Estimated by a model fitted to DFT

Q: What does ML-estimated r2SCAN+rVV10 give for an I41/amd BaCu2O2(001)/Ibam SiSe2(110) junction?
A: The work of separation is 0.7 J/m².

Q: What does ML-estimated r2SCAN+rVV10 give for an Ibam SiS2(010)/F-43m AlAs(110) junction?
A: The work of separation is 0.2 J/m².